Note: every value here is a machine-learned estimate of the named method's result; none was calculated or measured. Some random noise has been added.

[ML-predicted hybrid DFT (HSE06)] The binding energy Eb (positive = bound) for neutral pair from neutral constituents for the Pd–Sb complex (Pd_Sc–Sb_Sc) in cubic scandium oxide is 2.0 eV.
The complex binding energy (energy cost of separating the pair) for neutral defects that ML-predicted hybrid DFT (HSE06) assigns to As on Si's site next to interstitial Ti in 3C-SiC (F-43m) is 0.63 eV.
For the association energy (energy released on pairing, with all species neutral) for an added Mn atom on top of the layer as a nearest neighbour of an added Cl atom on top of the layer in 1L-MoSe2, the ML-predicted hybrid DFT (HSE06) value is 2.5 eV.
The ML-predicted hybrid DFT (HSE06) functional places the binding energy E_b (neutral defects, energy released on pairing) for Zn on W's site next to interstitial Zr in 2H-WS2 (P63/mmc) at 4.4 eV.
For reference, the ML-predicted hybrid DFT (HSE06) pair binding energy for neutral defects (energy released on pairing) for F on As's site next to interstitial Cr in zinc-blende AlAs (F-43m) is 1.8 eV.
According to ML-predicted hybrid DFT (HSE06), the E_b (energy released on pairing) for neutral defects for the (Niᵢ + Bi_C) complex in cubic diamond (carbon) equals about 1.44 eV.
